Crystal & Method & Remark & ε_s \\
\hline
a-In0.6W0.23Nb0.17O2.02 & ML-DFT-r2SCAN & a learned potential made the glass & 16.5 \\
a-Zr0.51Ta0.37Al0.12O2.12 & ML-DFT-r2SCAN & a learned potential made the glass & 19.8 \\